{"formula": "Si0.67Ca0.18Ta0.15O1.09N0.537 glass", "xc": "ML-hybrid DFT (HSE06)", "remark": "a learned potential made the glass", "estimated band gap including tail states [eV]": 3.72}
{"formula": "Ga3Si12Se85 glass", "xc": "ML-r²SCAN+D3", "remark": "a learned potential made the glass", "estimated band gap excluding tail states [eV]": 1.69}
{"formula": "Te0.58Mg0.28Ti0.14O1.188N0.355 glass", "xc": "ML-DFT (r2SCAN)", "remark": "a learned potential made the glass", "estimated band gap including tail states [eV]": 2.03}
{"formula": "Si0.91Mg0.09O1.586N0.216 glass", "xc": "ML-hybrid DFT (HSE06)", "remark": "a learned potential made the glass", "estimated band gap including tail states [eV]": 5.05}
{"formula": "amorphous Si50Ta44Ti6 oxynitride with 32% N", "xc": "ML-DFT (r2SCAN)", "remark": "a learned potential made the glass", "estimated band gap including tail states [eV]": 2.34}
{"formula": "Si14As14Sb13Se50S9 glass", "xc": "ML-r²SCAN+D3", "remark": "a learned potential made the glass", "estimated band gap excluding tail states [eV]": 1.91}
{"formula": "67.5SrO·22.7Ta2O5·9.8SiO2 glass", "xc": "ML-hybrid DFT (HSE06)", "remark": "a learned potential made the glass", "estimated band gap including tail states [eV]": 5.00}
{"formula": "Si23Sb20Te32Se25 glass", "xc": "ML-hybrid DFT (HSE06)", "remark": "a learned potential made the glass", "estimated band gap excluding tail states [eV]": 1.89}